This document contains no calculations or measurements, only machine-learned estimates of what each named method would give. Some random noise has been added.

Estimated segregation energy (best interface site versus semiconductor bulk, negative values favour pile-up) for an interface between Ni3Ge (Cu3Au type) and SiGe(001) containing a single Bi atom replacing Si (remark: an idealized interface) (surrogate r2SCAN): about -1.05 eV.
Entry for one C atom in place of a host Si atom at the boundary between Si(001) and a film of amorphous Ta0.6Si0.4O2.3 (remark: an idealized interface; a learned potential made the glass): surrogate r2SCAN dopant segregation energy (positive if the dopant prefers the semiconductor interior to every interface site) = about -1.0 eV.
With surrogate r2SCAN, the dopant segregation energy (best interface site relative to the semiconductor interior, negative if the interface is preferred) for an interstitial Nb atom at an interface site in the Ni2Ge/Si(110) stack (remark: an idealized interface) is -2.4 eV.
Result for the Lu5Si3/Si(001) interface with a single Ni interstitial (remark: an idealized interface), surrogate r2SCAN level, segregation energy per atom (most stable interface position minus a position inside the semiconductor): about -1.9 eV.
Method: surrogate r2SCAN; property: segregation energy per dopant atom; structure: an interstitial Zr atom at an interface site in the ZrGe (FeB type)/Si(111) stack (remark: an idealized interface); value: -1.27 eV.
In the surrogate r2SCAN description of an interface between Nb3Ga and Si(111) containing the F interstitial (remark: an idealized interface), the segregation energy (minimum dopant energy over interface sites minus its energy within the semiconductor) is -1.52 eV.
